Estimates for ideal, clean interfaces

{"formula": "rhombohedral NaErS₂(101̄4) covered by monoclinic Pd₇Se₂(001)", "xc": "ML-r²SCAN+rVV10", "remark": "this method failed a lab check: work of separation", "work per unit area to separate the interface into two free surfaces [J/m²]": 1.15}
{"formula": "orthorhombic Ge₂ON₂(100) covered by tetragonal RbAgO(101)", "xc": "ML-r²SCAN+rVV10", "work per unit area to separate the interface into two free surfaces [J/m²]": 1.5}
{"formula": "Cu(111) on ReB2(10−10) (rhenium diboride structure)", "xc": "ML-r²SCAN+rVV10", "remark": "this method has passed no lab check, and failed one on pairs that react", "reversible work per unit area to separate the interface into two free surfaces [J/m²]": 3.94}
{"formula": "tetragonal Ba₂ZrO₄(001) covered by cubic TiC(100)", "xc": "ML-r²SCAN+rVV10", "remark": "this method failed a lab check: work of separation", "work per unit area to separate the interface into two free surfaces [J/m²]": 0.98}
{"formula": "P4/mbm V3B2(201) on P-43m Cu3NbSe4(110)", "xc": "ML-r²SCAN+rVV10", "remark": "this method failed a lab check: work of separation", "work per unit area to separate the interface into two free surfaces [J/m²]": 2.29}
{"formula": "R-3m MoB2(10-11) on Fm-3m LiI(100)", "xc": "ML-r²SCAN+rVV10", "remark": "this method failed a lab check: work of separation", "work per unit area to separate the interface into two free surfaces [J/m²]": 0.85}
{"formula": "hexagonal WS₂(0001) covered by cubic AcH₂(110)", "xc": "ML-r²SCAN+rVV10", "remark": "this method failed a lab check: work of separation", "work per unit area to separate the interface into two free surfaces [J/m²]": 1.03}
{"formula": "rhombohedral Ba₂PCl(0001) covered by rhombohedral Ge₄As₂Te₇(0001)", "xc": "ML-r²SCAN+rVV10", "work per unit area to separate the interface into two free surfaces [J/m²]": 0.18}
{"formula": "cubic LuNiSb(100) covered by cubic NbC(100)", "xc": "ML-r²SCAN+rVV10", "remark": "this method failed a lab check: work of separation", "work per unit area to separate the interface into two free surfaces [J/m²]": 1.89}
{"formula": "MoO₂(1̄01)–Ca(001) interface", "xc": "ML-r²SCAN+rVV10", "remark": "this method has passed no lab check, and failed one on pairs that react", "reversible work per unit area to separate the interface into two free surfaces [J/m²]": 2.53}
{"formula": "cubic Mo₃Al₂C(100) covered by tetragonal MoSi₂(001)", "xc": "ML-r²SCAN+rVV10", "work per unit area to separate the interface into two free surfaces [J/m²]": 3.83}
{"formula": "TiO₂(100) (P4₂/mnm) covered by cubic BaS(100)", "xc": "ML-r²SCAN+rVV10", "work per unit area to separate the interface into two free surfaces [J/m²]": 0.66}